LaTi2Sn9 (space group P6/mmm) by ML-r²SCAN => E_form -0.2 eV atom⁻¹
RbCoRhS3 (space group P21/m) by ML-r²SCAN => E_form -0.8 eV atom⁻¹
Zn5Ni5Ag2Pd (space group #119) by ML-r²SCAN => E_form -0.1 eV atom⁻¹
SrMgZnF6 (space group P-31c) by ML-r²SCAN => E_form -3.5 eV atom⁻¹
MnCrVSe4 (space group Cm) by ML-r²SCAN => E_form -0.9 eV atom⁻¹
V2Cr2SnO11 (space group #15) by ML-r2SCAN+U => E_form -2.1 eV atom⁻¹
HfTi2Co2O12 (space group #160) by ML-r²SCAN => E_form -2.0 eV atom⁻¹
NaFe5C4 (space group C2/m) by ML-r²SCAN => E_form 0.3 eV atom⁻¹